ML-DFT (r2SCAN) gives amorphous Sn29S49Se22 (remark: a learned potential made the glass) a total dielectric constant (electronic + ionic) of 12.3.
ML-DFT (r2SCAN) gives monoclinic In4Mg7Sn3(010) surface (space group C2/m, No. 12) a work function Φ of 3.91 eV.